Properties predicted by machine learning

Ag2Hg4Cd2In2TeS9 (#5) was studied in ML-DFT (r2SCAN), where its ε_∞ (r2SCAN) equals 8.2.